Machine-learning estimates, not calculations

formula, method, remark, interfacial work of separation [J m⁻²]
tetragonal Sr2Nb5O9(001) on a trirutile MgSb2O6(100) substrate, ML-predicted r2SCAN+rVV10, this method failed a lab check: work of separation, 2.03
hexagonal Ti(0001) on a tetragonal Ti4O5(100) substrate, ML-predicted r2SCAN+rVV10, -, 3.61
tetragonal AlInAs2(001) [zincblende (100)] on an orthorhombic Sb2Se3(101) substrate, ML-predicted r2SCAN+rVV10, -, 0.53
fcc Al(110) on a CrB-type NiB(111) substrate, ML-predicted r2SCAN+rVV10, -, 2.27
Ca(111) on top of SnO2(101), ML-predicted r2SCAN+rVV10, this method failed a lab check: a work of adhesion's change between two substrates, 4.07
4H SiC(11-20) on a rhombohedral ZnSnF6(01-12) substrate, ML-predicted r2SCAN+rVV10, -, 2.56
fcc Rh(111) on a cubic HoTe(100) substrate, ML-predicted r2SCAN+rVV10, -, 2.84
NaCl-type ThGe(100) on a cubic CdS(110) substrate, ML-predicted r2SCAN+rVV10, this method failed a lab check: work of separation, 1.01
Ca(001) on top of Al-terminated Ti2AlN(0001), ML-predicted r2SCAN+rVV10, "this method has passed no lab check, and failed one on pairs that react", 1.57
chalcopyrite AgInTe2(110) on a rhombohedral KLaS2(10-14) substrate, ML-predicted r2SCAN+rVV10, -, 0.43
orthorhombic Ag2GeO3(010) on a monoclinic Te2O5(001) substrate, ML-predicted r2SCAN+rVV10, -, 1.11
cubic BaF2(110) on a pyrochlore La2Zr2O7(110) substrate, ML-predicted r2SCAN+rVV10, -, 0.66